## monoclinic LaGdCuTiO$_{6}$ [Pc, no. 7]
ML-r2SCAN+U results
remark: without LO-TO splitting
highest phonon wavenumber at q = 0 (without LO–TO splitting): 722 cm-1

## monoclinic RuOSe [P2$_{1}$/c, no. 14]
ML-r2SCAN+rVV10 results
remark: without LO-TO splitting
highest phonon wavenumber at q = 0 (without LO–TO splitting): 578 cm-1

## NiTeS [Pmn21]
ML-r2SCAN meta-GGA results
remark: without LO-TO splitting
highest phonon wavenumber at q = 0 (without LO–TO splitting): 332 cm-1

## triclinic HfTaTlAg$_{2}$Te$_{4}$S$_{2}$ [P-1, no. 2]
ML-r2SCAN+rVV10 results
remark: without LO-TO splitting
highest phonon wavenumber at q = 0 (without LO–TO splitting): 370 cm-1

## cubic MgBr$_{2}$ (magnesium bromide) [Pa-3, no. 205]
ML-r2SCAN meta-GGA results
remark: without LO-TO splitting
highest phonon wavenumber at q = 0 (without LO–TO splitting): 263 cm-1

## monoclinic MgTi$_{2}$ZnSn$_{2}$O$_{10}$ [P2$_{1}$/m, no. 11]
ML-r2SCAN meta-GGA results
remark: without LO-TO splitting
highest phonon wavenumber at q = 0 (without LO–TO splitting): 814 cm-1

## triclinic PbGe$_{2}$O$_{4}$ [P-1, no. 2]
ML-r2SCAN+rVV10 results
remark: without LO-TO splitting
highest phonon wavenumber at q = 0 (without LO–TO splitting): 766 cm-1

## orthorhombic MgSiS$_{3}$ [Ibam, no. 72]
ML-r2SCAN meta-GGA results
remark: without LO-TO splitting
highest phonon wavenumber at q = 0 (without LO–TO splitting): 604 cm-1

## trigonal SrAg$_{2}$S$_{2}$ [P-3m1, no. 164]
ML-r2SCAN+rVV10 results
remark: without LO-TO splitting
highest phonon wavenumber at q = 0 (without LO–TO splitting): 248 cm-1

## triclinic K$_{2}$Cu$_{5}$Si$_{4}$O$_{14}$ [P-1, no. 2]
ML-PBEsol+U results
remark: without LO-TO splitting
highest phonon wavenumber at q = 0 (without LO–TO splitting): 1044 cm-1

## orthorhombic RbAlS$_{2}$ [Fddd, no. 70]
ML-r2SCAN+rVV10 results
remark: without LO-TO splitting
highest phonon wavenumber at q = 0 (without LO–TO splitting): 522 cm-1

## cubic V$_{3}$Pt [Pm-3n, no. 223]
ML-r2SCAN meta-GGA results
remark: without LO-TO splitting
highest phonon wavenumber at q = 0 (without LO–TO splitting): 308 cm-1

## Nb2IrB2 [P4/mnc]
ML-r2SCAN meta-GGA results
remark: without LO-TO splitting
highest phonon wavenumber at q = 0 (without LO–TO splitting): 674 cm-1

## Si2N2Te [Cmc21]
ML-r2SCAN meta-GGA results
remark: without LO-TO splitting
highest phonon wavenumber at q = 0 (without LO–TO splitting): 1033 cm-1

## tetragonal ZnWSiN$_{4}$ [P4$_{1}$22, no. 91]
ML-r2SCAN meta-GGA results
remark: without LO-TO splitting
highest phonon wavenumber at q = 0 (without LO–TO splitting): 910 cm-1

## hexagonal CaTa$_{4}$O$_{11}$ [P6$_{3}$22, no. 182]
ML-r2SCAN meta-GGA results
remark: without LO-TO splitting
highest phonon wavenumber at q = 0 (without LO–TO splitting): 926 cm-1

## orthorhombic Gd$_{4}$Bi$_{8}$Br$_{3}$ClO$_{16}$ [Pmmn, no. 59]
ML-r2SCAN meta-GGA results
remark: without LO-TO splitting
highest phonon wavenumber at q = 0 (without LO–TO splitting): 630 cm-1

## CaNdP5PbO16 [P21/c]
ML-r2SCAN meta-GGA results
remark: without LO-TO splitting
highest phonon wavenumber at q = 0 (without LO–TO splitting): 1295 cm-1

## tetragonal Bi$_{2}$AmO$_{4}$I [P4/mmm, no. 123]
ML-r2SCAN meta-GGA results
remark: without LO-TO splitting
highest phonon wavenumber at q = 0 (without LO–TO splitting): 498 cm-1

## Rb2TaSb4N9 [P4/mmm]
ML-r2SCAN meta-GGA results
remark: without LO-TO splitting
highest phonon wavenumber at q = 0 (without LO–TO splitting): 1013 cm-1

## rhombohedral Mg$_{2}$GeO$_{4}$ (magnesium orthogermanate) [R-3, no. 148]
ML-r2SCAN meta-GGA results
remark: without LO-TO splitting
highest phonon wavenumber at q = 0 (without LO–TO splitting): 831 cm-1

## monoclinic Bi$_{2}$OSe$_{2}$ [P2$_{1}$/c, no. 14]
ML-r2SCAN+rVV10 results
remark: without LO-TO splitting
highest phonon wavenumber at q = 0 (without LO–TO splitting): 462 cm-1

## monoclinic BaCa$_{5}$Mg$_{3}$Bi$_{2}$Sb$_{4}$ [C2/c, no. 15]
ML-r2SCAN+rVV10 results
remark: without LO-TO splitting
highest phonon wavenumber at q = 0 (without LO–TO splitting): 274 cm-1

## hexagonal Cs$_{3}$Rh$_{2}$Br$_{9}$ [P6$_{3}$/mmc, no. 194]
ML-r2SCAN+rVV10 results
remark: without LO-TO splitting
highest phonon wavenumber at q = 0 (without LO–TO splitting): 249 cm-1

## orthorhombic La$_{4}$O$_{4}$SeS$_{2}$ [Amm2, no. 38]
ML-r2SCAN meta-GGA results
remark: without LO-TO splitting
highest phonon wavenumber at q = 0 (without LO–TO splitting): 498 cm-1

## triclinic Cu$_{2}$Th$_{3}$S$_{7}$ [P1, no. 1]
ML-r2SCAN meta-GGA results
remark: without LO-TO splitting
highest phonon wavenumber at q = 0 (without LO–TO splitting): 365 cm-1

## AlInAg3H9 [Cc]
ML-r2SCAN+rVV10 results
remark: without LO-TO splitting
highest phonon wavenumber at q = 0 (without LO–TO splitting): 2042 cm-1

## hexagonal Ga$_{5}$Sn$_{3}$ [P6$_{3}$/mcm, no. 193]
ML-r2SCAN meta-GGA results
remark: without LO-TO splitting
highest phonon wavenumber at q = 0 (without LO–TO splitting): 193 cm-1

## orthorhombic La$_{3}$CoO$_{6}$ [Cmc2$_{1}$, no. 36]
ML-r2SCAN+U results
remark: without LO-TO splitting
highest phonon wavenumber at q = 0 (without LO–TO splitting): 615 cm-1

## monoclinic Mg$_{7}$Mn$_{12}$ZnS$_{4}$O$_{28}$ [C2, no. 5]
ML-r2SCAN meta-GGA results
remark: without LO-TO splitting
highest phonon wavenumber at q = 0 (without LO–TO splitting): 745 cm-1

## monoclinic Y$_{3}$BiS$_{3}$ [C2/m, no. 12]
ML-r2SCAN meta-GGA results
remark: without LO-TO splitting
highest phonon wavenumber at q = 0 (without LO–TO splitting): 311 cm-1

## Cu8As3Se [Pmma]
ML-r2SCAN meta-GGA results
remark: without LO-TO splitting
highest phonon wavenumber at q = 0 (without LO–TO splitting): 251 cm-1